However they are worded, all statements below give machine-learned estimates of the named method's results, not calculations or measurements. Some random noise has been added.

Within the ML-predicted r2SCAN approximation, the relaxed interfacial work of separation for a film of Fe(110) on Al-ended LiAlO2(101) (γ-LiAlO2 structure) with 7.2e14 N atoms per square centimetre at the interface (remark: not checked against measurements) takes the value 0.9 J/m².
This section concerns Mn at an interstitial site at the buried interface of Os-covered Si(111) (remark: an idealized interface), whose segregation energy (best interface site versus semiconductor bulk, negative values favour pile-up) in ML-predicted r2SCAN is -2.9 eV.
Evaluating the binding energy (separated minus paired, all defects neutral) for B on the Si sublattice directly beside the Co_Ge substitutional defect in SiGe, ordered as zinc blende (the real alloy is random) with ML-predicted HSE06 gives -0.32 eV.
Result for SiGe, ordered as zinc blende (the real alloy is random) containing the Al-on-Ge substitution and Zr substituting for Si as nearest neighbours, ML-predicted HSE06 level, association energy (energy released on pairing, with all species neutral): 0.2 eV.
Here the segregation energy (final minus initial energy as the dopant leaves the semiconductor interior for the best interface site) for the Cu_i defect at the plane of contact between NbCr2 (relaxed from COD 1524739) and Si(001) (remark: an idealized interface) is given by ML-predicted r2SCAN as -1.9 eV.
ML-predicted HSE06 binding energy of the added interstitial for the Sc interstitial attached to a dopant-vacancy complex of composition C2V in silicon (remark: all defects neutral): 5.6 eV.
Applied to the nearest-neighbour configuration of a single O vacancy and Ba at a site normally held by Hf in Hf0.5Zr0.5O2 in hafnia's polar orthorhombic form, with Hf and Zr in alternate (001) planes, ML-predicted HSE06 gives the pairing energy (isolated neutral defects minus neutral pair, positive if bound) as 6.76 eV.
Question: For substitutional Pd on the Si site adjacent to Se at a site normally held by O in SiO2 (P3221) (remark: all defects neutral), what is the defect-pair binding energy in ML-predicted HSE06? Answer: 3.1 eV.
In the case of the defect formed when the V_In defect captures the Pd interstitial in bixbyite In2O3, the binding energy (energy released when two neutral defects form a neutral pair) from ML-predicted HSE06 is 7.4 eV.
For the relaxed work of separation (cost per unit area of detaching the film, with the impurity on the more favourable face) for a film of Cr(110) on ZrN(110) (rock salt structure) with Cl at a dose of 2.3e14 cm^-2 at the interface (remark: this method has passed no lab check, and failed one on pairs that react), the ML-predicted r2SCAN+rVV10 value is about 2.01 J/m2.
Result for an extra C atom between lattice sites at the buried interface of Yb3Ge5-covered Ge(111) (remark: an idealized interface), ML-predicted r2SCAN level, interface segregation energy: -2.3 eV.
For the pair binding energy (energy of the isolated neutral defects minus that of the neutral pair) of the Ag_i defect paired with a single Al interstitial at nearest-neighbour distance in Ge (Fd-3m), ML-predicted HSE06 yields 1.09 eV.
For the first-neighbour pair formed by Cr occupying one Ge site and one C atom in place of a host Ge atom in Ge, ML-predicted HSE06 gives the neutral-pair binding energy (positive when the pair is more stable than its separate neutral parts) as 1.6 eV.
Estimated neutral-state binding energy for silicon containing a single Zr interstitial and the Sc interstitial as nearest neighbours (ML-predicted HSE06): 1.6 eV.
